Estimated by a model fitted to DFT

When a film of Cr5B3(101) on Cs2TeBr6(100) is calculated with ML-estimated r2SCAN+rVV10 (remark: this method failed a lab check: work of separation), the ideal work of separation is 0.58 J/m2.

We ran ML-estimated r2SCAN+rVV10 on a film of ZrGe(110) on perovskite CaSnO3(100) (remark: this method failed a lab check: work of separation) and found that its ideal work of separation is 2.35 J/m2.

When a film of HfSi(001) on NbGa3(101) is calculated with ML-estimated r2SCAN+rVV10, the ideal work of separation is 2.79 J/m2.

We ran ML-estimated r2SCAN+rVV10 on a film of Pm(0001) on tetragonal HfO2(001) (remark: this method failed a lab check: work of separation) and found that its ideal work of separation is 1.68 J/m2.

When a film of α-W(100) on tetragonal YSi2(101) is calculated with ML-estimated r2SCAN+rVV10, the ideal work of separation is 4.51 J/m2.

We ran ML-estimated r2SCAN+rVV10 on a film of Tm(0001) on ErSb(100) and found that its ideal work of separation is 2.07 J/m2.

When a film of NaF(100) on SrTe(100) is calculated with ML-estimated r2SCAN+rVV10, the ideal work of separation is 0.42 J/m2.

We ran ML-estimated r2SCAN+rVV10 on Fm-3m NaCl(100) on P63/mmc BaAgP(10-10) and found that its ideal work of separation is 0.3 J/m2.

When a film of Sn(100) on Cu2HgSiTe4(110) is calculated with ML-estimated r2SCAN+rVV10 (remark: this method failed a lab check: work of separation), the ideal work of separation is 0.66 J/m2.

When a film of Hf2Si(101) on Al(110) is calculated with ML-estimated r2SCAN+rVV10, the ideal work of separation is 3.09 J/m2.

When a film of PdGa(100) on cubic C(100) is calculated with ML-estimated r2SCAN+rVV10 (remark: this method failed a lab check: work of separation), the ideal work of separation is 2.58 J/m2.

When R-3m B(11-20) on Pnma Sr3GeO(100) is calculated with ML-estimated r2SCAN+rVV10, the ideal work of separation is 2.24 J/m2.

We ran ML-estimated r2SCAN+rVV10 on a film of CaP(10-10) on Rb2S(110) and found that its ideal work of separation is 1.06 J/m2.

When a film of Zn(0001) on NiSi2(111) is calculated with ML-estimated r2SCAN+rVV10, the ideal work of separation is 1.63 J/m2.

When a film of TiAl(101) on Mo5Ge3(110) is calculated with ML-estimated r2SCAN+rVV10, the ideal work of separation is 3.75 J/m2.

When a film of Ag(110) on SrSn(010) is calculated with ML-estimated r2SCAN+rVV10, the ideal work of separation is 1.2 J/m2.

When P63/mmc Co(0001) on P42/mnm RuO2(101) is calculated with ML-estimated r2SCAN+rVV10, the ideal work of separation is 3.02 J/m2.

We ran ML-estimated r2SCAN+rVV10 on a film of CoPt(001) on Ni3P(110) and found that its ideal work of separation is 3.53 J/m2.

We ran ML-estimated r2SCAN+rVV10 on Fd-3m SrPd2(100) on Fd-3m HfMo2(110) and found that its ideal work of separation is 3.28 J/m2.

We ran ML-estimated r2SCAN+rVV10 on a film of NbIr(100) on Zn(10-10) and found that its ideal work of separation is 3.72 J/m2.

We ran ML-estimated r2SCAN+rVV10 on a film of Mg2Si(110) on Ba5Sb4(201) and found that its ideal work of separation is 1.07 J/m2.

When Ir(001) on Si-ended W5Si3(110) (W5Si3 structure) is calculated with ML-estimated r2SCAN+rVV10 (remark: this method has passed no lab check, and failed one on pairs that react), the ideal work of separation is 4.72 J/m2.

When Fm-3m Ir(100) on Fm-3m ZrC(100) is calculated with ML-estimated r2SCAN+rVV10, the ideal work of separation is 3.85 J/m2.

We ran ML-estimated r2SCAN+rVV10 on a film of LaYO3(100) on SrHfO3(001) and found that its ideal work of separation is 2.85 J/m2.

We ran ML-estimated r2SCAN+rVV10 on a film of Pt2Ge3(201) on CdUO4(010) (remark: this method failed a lab check: work of separation) and found that its ideal work of separation is 1.04 J/m2.

When Pnma SrNbO3(010) on Fd-3m Fe3O4(100) is calculated with ML-estimated r2SCAN+rVV10, the ideal work of separation is 2.91 J/m2.

We ran ML-estimated r2SCAN+rVV10 on a film of ZrSi(010) on Sr2TiO4(110) (remark: this method failed a lab check: work of separation) and found that its ideal work of separation is 0.98 J/m2.

We ran ML-estimated r2SCAN+rVV10 on a film of YMg(100) on Y3Ge4(001) and found that its ideal work of separation is 2.57 J/m2.

When a film of BiNbO4(010) on BaSb2O6(10-11) is calculated with ML-estimated r2SCAN+rVV10, the ideal work of separation is 0.33 J/m2.

We ran ML-estimated r2SCAN+rVV10 on a film of TbZn(100) on CuAl2(110) and found that its ideal work of separation is 2.78 J/m2.

We ran ML-estimated r2SCAN+rVV10 on a film of Ag(110) on SrPd2(111) and found that its ideal work of separation is 1.79 J/m2.

We ran ML-estimated r2SCAN+rVV10 on a film of ZrTe3(001) on TmAu(110) and found that its ideal work of separation is 1.54 J/m2.